ML-r2SCAN meta-GGA predicts that Lu6Ni2ON (Fm-3m, no. 225) has a rms Fermi velocity of 2.9 ×10⁵ m/s.

ML-r2SCAN meta-GGA predicts that Ba3Mg2Ag4 (P-3m1, no. 164) has a rms Fermi velocity of 4.4 ×10⁵ m/s.

ML-r2SCAN meta-GGA predicts that Ba2Zn4Ga3Al (P-4m2, no. 115) has a rms Fermi velocity of 7.3 ×10⁵ m/s.

ML-r2SCAN meta-GGA predicts that Zr2FeP2Os (P4/m, no. 83) has a rms Fermi velocity of 2.5 ×10⁵ m/s.

ML-r2SCAN meta-GGA gives YBeAl (P-6m2) a rms Fermi velocity of 5.3 ×10⁵ m/s.

ML-r2SCAN meta-GGA predicts that Sr3Cu2P4 (P6322, no. 182) has a rms Fermi velocity of 3.5 ×10⁵ m/s.

ML-r2SCAN meta-GGA predicts that ScZnSr2 (P4/nmm) has a rms Fermi velocity of 3.4 ×10⁵ m/s.

ML-r2SCAN meta-GGA gives Zr3Pd2Sb9 (Immm, no. 71) a rms Fermi velocity of 4.8 ×10⁵ m/s.

ML-r2SCAN meta-GGA predicts that ZrPt5Zn2 (C222) has a rms Fermi velocity of 4.6 ×10⁵ m/s.

ML-r2SCAN meta-GGA gives Sc8Si3Ni3GeTe4P2 (R-3m) a rms Fermi velocity of 3.3 ×10⁵ m/s.

ML-r2SCAN meta-GGA gives TiIrSi (Ima2, no. 46) a rms Fermi velocity of 1.7 ×10⁵ m/s.

ML-r2SCAN meta-GGA gives SnSb2Te3 (P3m1, no. 156) a rms Fermi velocity of 4.0 ×10⁵ m/s.

ML-r2SCAN meta-GGA predicts that La2MnNi9 (P4/mmm, no. 123) has a rms Fermi velocity of 2.9 ×10⁵ m/s.

ML-r2SCAN meta-GGA predicts that Sc2Co4SnGe3 (P-4m2) has a rms Fermi velocity of 2.6 ×10⁵ m/s.

ML-r2SCAN meta-GGA predicts that Ge5Ga2 (C2/m, no. 12) has a rms Fermi velocity of 4.7 ×10⁵ m/s.

ML-r²SCAN+rVV10 gives AlSn2Bi (P-1, no. 2) a rms Fermi velocity of 10 ×10⁵ m/s.

ML-r2SCAN meta-GGA predicts that Er3Au4Ga7 (C2/m) has a rms Fermi velocity of 6.2 ×10⁵ m/s.

ML-r2SCAN meta-GGA predicts that LaNbCuZn (P4mm, no. 99) has a rms Fermi velocity of 3.7 ×10⁵ m/s.

ML-r2SCAN meta-GGA gives Hf2V2Pd3Pt3W5 (Pmmm, no. 47) a rms Fermi velocity of 3.8 ×10⁵ m/s.

ML-r2SCAN meta-GGA gives Zr6NiAs2 (P-62m, no. 189) a rms Fermi velocity of 3.2 ×10⁵ m/s.

ML-r2SCAN meta-GGA predicts that HfRh12In3 (P4/mmm, no. 123) has a rms Fermi velocity of 3.4 ×10⁵ m/s.

ML-r2SCAN meta-GGA predicts that V2Ni9As (P4/mmm, no. 123) has a rms Fermi velocity of 1.7 ×10⁵ m/s.

ML-r2SCAN meta-GGA predicts that PdSbAs2 (C2/m, no. 12) has a rms Fermi velocity of 9 ×10⁵ m/s.

ML-r²SCAN+rVV10 gives NaBi4As2Au2F12 (P-42m, no. 111) a rms Fermi velocity of 6.3 ×10⁵ m/s.